Estimates for ideal, clean interfaces

Task: estimate the ML-predicted r2SCAN+rVV10 result for Pnma Pd3B(010) on P42/mnm SnO2(101) (remark: this method failed a lab check: work of separation).
Answer: W_sep 2.01 J m⁻²

Task: estimate the ML-predicted r2SCAN+rVV10 result for rhombohedral lanthanum aluminate (011̄2) covered by orthorhombic bismuth metasilicate (110).
Answer: W_sep 1.61 J m⁻²

Q: What does ML-predicted r2SCAN+rVV10 give for P-6m2 WN(0001) on P-3m1 Ba5Nb4O15(0001) (remark: this method failed a lab check: work of separation)?
A: The W_sep is 1.16 J m⁻².

Task: estimate the ML-predicted r2SCAN+rVV10 result for tetragonal cadmium diarsenide (100) covered by rhombohedral Ti₅Al₂C₃(0001) (remark: this method failed a lab check: work of separation).
Answer: W_sep 3.21 J m⁻²

Task: estimate the ML-predicted r2SCAN+rVV10 result for Mg(0001) on NaTaO3(001) (orthorhombic perovskite structure) (remark: this method failed a lab check: a work of adhesion's change between two substrates).
Answer: W_sep 0.84 J m⁻²

Q: What does ML-predicted r2SCAN+rVV10 give for titanium dioxide (110) (P4₂/mnm) covered by cubic ZrRu(110) (remark: this method failed a lab check: work of separation)?
A: The W_sep is 2.72 J m⁻².

Task: estimate the ML-predicted r2SCAN+rVV10 result for trigonal tantalum hemicarbide (101̄0) covered by tetragonal TiAlN₂(001) [rock salt (100)].
Answer: W_sep 3.27 J m⁻²

Q: What does ML-predicted r2SCAN+rVV10 give for tetragonal magnesium fluoride (110) covered by α-MoB(001) (remark: this method failed a lab check: work of separation)?
A: The W_sep is 0.8 J m⁻².